Neural-network predictions for known or invented materials:

ML-r2SCAN+rVV10 with HSE06 band edges run on tantalum(110)/1L hafnium disulfide (remark: this method failed a lab check) finished: n-type barrier height = 0.50 eV
ML-r2SCAN+rVV10 run on elemental antimony (R-3m, No. 166), dilute-limit Ir incorporation finished: heat of solution ΔH_sol from the pure element = 0.82 eV
ML-r2SCAN with HSE06 band edges run on yttrium digermanate (Fd-3m, No. 227), S incorporated on the O sublattice, in the growth that favours it most (remark: further charges may be stable) finished: formation energy with the Fermi level at midgap = 3.36 eV
ML-r²SCAN run on Ti(Nb) alloy at 450 K finished: Gibbs free energy of grain boundary segregation = -0.25 eV
ML-r2SCAN with HSE06 band edges run on gallium monophosphide (P6_3mc, No. 186), Mn incorporated on the Ga sublattice (remark: further charges may be stable) finished: ε(0/-1) − E_v = 0.39 eV
ML-r2SCAN+rVV10 run on amorphous In34Sn29Si28Zn9 oxide (remark: a learned potential made the glass) finished: modulus of elasticity in tension = 98 GPa
ML-r²SCAN run on crystalline Hf3Pd in contact with amorphous zirconia (remark: a learned potential made the glass; this method failed a lab check) finished: effective work function = 3.60 eV
ML-r2SCAN+rVV10 run on K2BrCl5(101) surface (I2_12_12_1, No. 24) finished: E_vac − E_VBM = 6.53 eV
ML-r²SCAN run on Hg3CdI8 (Pm-3m, No. 221) finished: heat of formation = -0.41 eV/atom
ML-HSE06 run on Sr2CoTeO6 (C2/m, No. 12) finished: high-frequency relative permittivity = 3.80
ML-r²SCAN run on C26H18F8N4O8 (P-1, No. 2) finished: shear modulus μ = 5.7 GPa
ML-r²SCAN run on CsK2YNb2O8 (P-3, No. 147) finished: shear modulus μ = 23.0 GPa